Estimates only: a machine-learned model predicted what each named method would give, and no value below is a calculation or measurement. Some random noise has been added.

ML-HSE06 pair binding energy (neutral charge states, negative if unbound) for a single Li atom replacing Si with one Ti atom in place of a host Si atom as its nearest neighbour in silicon: 2.24 eV.
[ML-r2SCAN] The film-substrate work of separation (including relaxation, with the impurity remaining on the surface where it is more stable) for an interface holding B at a dose of 5.6e14 cm^-2 between Cd(0001) and HfO2(001) (tetragonal zirconia structure) (remark: not checked against measurements) is 0.2 J/m2.
The predicted complex binding energy (sum of the two neutral formation energies minus that of the neutral pair) for a complex of one Si atom in place of a host Ge atom and interstitial Pd at nearest-neighbour separation in quartz-type GeO2, using ML-HSE06, is about 1.14 eV.
Our ML-HSE06 estimate of the pairing energy (isolated neutral defects minus neutral pair, positive if bound) for Ni at an interstitial site next to an interstitial Ti atom in GeO2 (P42/mnm) is 0.59 eV.
For one H atom in an interstitial position at the junction of VIr and Si(111) (remark: an idealized interface), the energy of segregation (dopant at the optimal interface site minus dopant in the semiconductor) at the ML-r2SCAN level of theory is -1.6 eV.
ML-HSE06 puts the binding energy (energy released when two neutral defects form a neutral pair) for interstitial Zr in the first coordination shell of Mn occupying one Ga site in GaP at about 2.3 eV.
For an interstitial Sc atom in the first coordination shell of Y at a site normally held by Si in hafnon, HfSiO4, the neutral complex binding energy expected from ML-HSE06 is 7.7 eV.
Going by ML-HSE06, the neutral-pair binding energy (positive when the pair is more stable than its separate neutral parts) for an extra Ti atom between lattice sites immediately neighbouring Sb substituting for P in InP should be -0.2 eV.
With exchange and correlation described by ML-HSE06, the binding energy (separated minus paired, all defects neutral) for the nearest-neighbour configuration of one Ni atom in an interstitial position and Cr at an interstitial site in InP is 1.28 eV.
